{"compound": "Li4LaMgN3", "space_group": "C222, no. 21", "method": "ML-r2SCAN", "predicted energy gap [eV]": 2.09}
{"compound": "Na2Sr6O7", "space_group": "Cccm, no. 66", "method": "ML-r2SCAN+rVV10", "rigidity modulus [GPa]": 52}
{"compound": "BaZnTe2O7", "space_group": "Ama2, no. 40", "system": "N_O defect", "method": "ML-r2SCAN with HSE06 band edges", "remark": "further charges may be stable", "(0/-1) defect level above the top of the valence band [eV]": 1.85}
{"compound": "interface between VIr3 and BeTe (001)", "method": "ML-r2SCAN", "specific interfacial energy [J/m^2]": 1.46}
{"compound": "HgMn4Br8", "space_group": "R-3m, no. 166", "method": "ML-r2SCAN+U+rVV10", "bulk elastic modulus [GPa]": 18.3}
{"compound": "silicon yttrium scandium titanium oxynitride glass (Si0.37Y0.26Sc0.19Ti0.18O0.963N0.542)", "method": "ML-r2SCAN", "remark": "a learned potential made the glass", "per-atom formation energy [eV/atom]": -2.61}
{"compound": "Ga2TiAl3", "space_group": "R-3m, no. 166", "system": "(01-18) facet", "method": "ML-r2SCAN", "surface energy σ [J/m^2]": 1.14}
{"compound": "Ni3Ge3V2O12", "space_group": "C2/m, no. 12", "method": "ML-r2SCAN+U", "rigidity modulus [GPa]": 85}